Crystal, Symmetry, Method, Result
Na2GaSn(PO4)3, No. 9, ML-PBE0, magnetic moment 0.000 μB per atom
Ba2ThSi8O20, I422, ML-r2SCAN, largest thickness coupling k2 0.01 %